Surrogate-model predictions

When LiPd (101̄0) [P6̄m2] on ThIr₅ (101̄0) [P6/mmm] is calculated with estimated r²SCAN+rVV10, the ideal work of separation (W_sep) is 3.4 J m-2.

We ran estimated r²SCAN+rVV10 on Nb₃Sn (100) [Pm3̄n] on TiGa₃ (001) [I4/mmm] and found that its ideal work of separation (W_sep) is 3.37 J m-2.

We ran estimated r²SCAN+rVV10 on CuAl (112̄) [C2/m] on TiO (201) [C2/m] and found that its ideal work of separation (W_sep) is 2.27 J m-2.

When Pa-3 PtAs2(110) on I-42d CdSnAs2(110) is calculated with estimated r²SCAN+rVV10, the ideal work of separation (W_sep) is 1.37 J m-2.

We ran estimated r²SCAN+rVV10 on Fe (110) [Im3̄m] on LaGa₂ (0001) [P6/mmm] and found that its ideal work of separation (W_sep) is 3.15 J m-2.

We ran estimated r²SCAN+rVV10 on R-3m LiPb(11-20) on P-62m TaN(10-11) and found that its ideal work of separation (W_sep) is 1.79 J m-2.

When the interface between Co (0001) and FeB-type ZrSi (111) is calculated with estimated r²SCAN+rVV10 (remark: this method has passed no lab check, and failed one on pairs that react), the separation work is 3.51 J m-2.

When Ir₃Si (101) [I4/mcm] on YIr₂ (111) [Fd3̄m] is calculated with estimated r²SCAN+rVV10, the ideal work of separation (W_sep) is 4.55 J m-2.

We ran estimated r²SCAN+rVV10 on RuAl (111) [Pm3̄m] on PtCoO₂ (0001) [R3̄m] and found that its ideal work of separation (W_sep) is 5.73 J m-2.

We ran estimated r²SCAN+rVV10 on CaO (100) [Fm3̄m] on KAlF₄ (001) [P4/mbm] and found that its ideal work of separation (W_sep) is 0.47 J m-2.

We ran estimated r²SCAN+rVV10 on Ca (111) [Fm3̄m] on BN (0001) [P6₃/mmc] (remark: this method failed a lab check: work of separation) and found that its ideal work of separation (W_sep) is 0.22 J m-2.

We ran estimated r²SCAN+rVV10 on WP₂ (010) [Cmc2₁] on PbCl₂ (100) [Pnma] (remark: this method failed a lab check: work of separation) and found that its ideal work of separation (W_sep) is 0.38 J m-2.

When the interface between Pd (111) and TiSi₂ (111) (C49 type) is calculated with estimated r²SCAN+rVV10 (remark: this method has passed no lab check, and failed one on pairs that react), the separation work is 4.1 J m-2.

We ran estimated r²SCAN+rVV10 on WC (101̄0) [P6̄m2] on NbAs₂ (201̄) [C2/m] and found that its ideal work of separation (W_sep) is 2.45 J m-2.

When InS (100) [Pnnm] on ThOSe (001) [P4/nmm] is calculated with estimated r²SCAN+rVV10, the ideal work of separation (W_sep) is 0.44 J m-2.

We ran estimated r²SCAN+rVV10 on WTe₂ (001) [Pmn2₁] on MoB₂ (011̄2) [R3̄m] and found that its ideal work of separation (W_sep) is 1.18 J m-2.

We ran estimated r²SCAN+rVV10 on Li (110) [Im3̄m] on Pd (111) [Fm3̄m] and found that its ideal work of separation (W_sep) is 3.15 J m-2.

We ran estimated r²SCAN+rVV10 on Nb₃Sn (111) [Pm3̄n] on ThNi₂ (101̄0) [P6/mmm] and found that its ideal work of separation (W_sep) is 4.49 J m-2.

When Ac (111) [Fm3̄m] on AlAs (110) [F4̄3m] is calculated with estimated r²SCAN+rVV10 (remark: this method failed a lab check: work of separation), the ideal work of separation (W_sep) is 1.55 J m-2.

We ran estimated r²SCAN+rVV10 on Ag (111) [Fm3̄m] on Lu₂WO₆ (100) [P2/c] (remark: this method failed a lab check: work of separation) and found that its ideal work of separation (W_sep) is 0.79 J m-2.

When Pm-3m ScAl3(100) on Fm-3m LiI(110) is calculated with estimated r²SCAN+rVV10 (remark: this method failed a lab check: work of separation), the ideal work of separation (W_sep) is 0.44 J m-2.

We ran estimated r²SCAN+rVV10 on Ti (101̄0) [P6₃/mmc] on Ac (100) [Fm3̄m] and found that its ideal work of separation (W_sep) is 2.36 J m-2.

We ran estimated r²SCAN+rVV10 on Pd₁₃Te₃ (100) [Fd3̄m] on TiRe (110) [Pm3̄m] and found that its ideal work of separation (W_sep) is 4.29 J m-2.

When P63mc Ru7B3(10-10) on R-3c IrF3(10-14) is calculated with estimated r²SCAN+rVV10 (remark: this method failed a lab check: work of separation), the ideal work of separation (W_sep) is 3.25 J m-2.